Task: estimate the ML-RPBE result for the (1 1 1) triclinic InCa2Ge4Te8 surface in No. 2.
Answer: adsorption energy of H by RPBE -0.09 eV

Q: What does ML-r2SCAN give for orthorhombic Sr2Ca2InRuO8 in No. 65 (at 300 K)?
A: The isotopically pure lattice thermal conductivity is 3.21 W/(m K).